Within ML-DFT-r2SCAN, Ni2Rh5Pt [#139] is found to have an interband ε2 (2 eV) of 29.5. Mg3Cu6Sn4Ge8Pt9 [Pmmm] was studied in ML-DFT-r2SCAN, where its interband ε2 (2 eV) equals 18.2.